NaTa₅NiSe₆O₆ in P1̄ by ML-r2SCANh -> static εr 18
Rb₄CaBr₂O₃ in Pm by ML-r2SCAN -> static εr 8